ML-r2SCAN+rVV10 gives OSn₃Zr₅ (P6₃/mcm, hexagonal) a bulk modulus K of 131 GPa. ML-HSE06 gives the (10-14) surface of NaAlO2 (P63/mmc) (from the bulk band edges) an IP of 6.16 eV. ML-r2SCAN predicts that the neutral V(Ni) defect in Ga₄LiNi₂O₁₂Rb₂ (C2/m, monoclinic) (Ni-rich) has a formation enthalpy of 6.07 eV. ML-HSE06 on a learned potential's paths gives Ge migration by the vacancy mechanism in Mg9Ge2S8 (R3m) (charge: 2, path: the easiest) an activation energy for migration of 1.52 eV.